# Surrogate-model predictions for possibly hypothetical materials (not simulated directly)

compound & theory & remark & result \\
\hline
glassy Si–Y–Sc–O–N (20.2 at.% Si, 16.2 at.% Y, 3.2 at.% Sc, 42.3 at.% O and 18.1 at.% N) & ML-HSE06 & a learned potential made the glass & estimated gap with tail states 4.4 eV \\
Al$_{0.8125}$Ga$_{0.1875}$As$_{0.5}$Sb$_{0.5}$/AlAs, coherently strained to (001)-oriented In$_{0.125}$Ga$_{0.875}$As & ML-HSE06 + spin-orbit coupling & this method failed a lab check & electron barrier from the first layer into the second -0.1 eV \\